Estimated by a model fitted to DFT

the tetragonal Pt₃Ge(211)/CrSi2-type NbGe₂(101̄1) interface was studied in estimated r2SCAN+rVV10, where its W_sep equals 3.22 J m⁻².
Within estimated r2SCAN+rVV10, the face-centered cubic Au(110)/hexagonal V₂AlC(0001) interface is found to have a W_sep of 3.55 J m⁻².
P-3m1 Sb2Te(0001) on P21/c Ba2Bi2O5(10-1) was studied in estimated r2SCAN+rVV10 (remark: this method failed a lab check: work of separation), where its W_sep equals 0.28 J m⁻².
Within estimated r2SCAN+rVV10, the rhombohedral NaHF₂(011̄2)/orthorhombic BiNbO₄(010) interface is found to have a W_sep of 0.38 J m⁻².
Within estimated r2SCAN+rVV10, the fcc Cu(111)/monoclinic Bi₂O₃(010) interface (remark: this method failed a lab check: work of separation) is found to have a W_sep of 0.69 J m⁻².
Within estimated r2SCAN+rVV10, Zr(0001) on Ca-terminated orthorhombic perovskite-structured CaSnO₃(010) (remark: this method failed a lab check: a work of adhesion's change between two substrates) is found to have a W_sep of 1.99 J m⁻².
Within estimated r2SCAN+rVV10, the orthorhombic SrSi₆N₈(100)/rhombohedral KErTe₂(101̄4) interface is found to have a W_sep of 1.22 J m⁻².
the tetragonal Ba₂Nb₅O₉(001)/hexagonal LiO(101̄2) interface was studied in estimated r2SCAN+rVV10 (remark: this method failed a lab check: work of separation), where its W_sep equals 2.24 J m⁻².
Pnma Pt3Ge2(100) on Pmmn CuTe(001) was studied in estimated r2SCAN+rVV10, where its W_sep equals 1.22 J m⁻².
Within estimated r2SCAN+rVV10, the cubic FeNi₃(100)/tetragonal YSi₂(101) interface is found to have a W_sep of 4.1 J m⁻².
Within estimated r2SCAN+rVV10, Pnma PtGe(001) on Fm-3m HfN(100) is found to have a W_sep of 2.11 J m⁻².
the tetragonal FePt(100)/L12-ordered CuAu₃(111) interface was studied in estimated r2SCAN+rVV10, where its W_sep equals 3.11 J m⁻².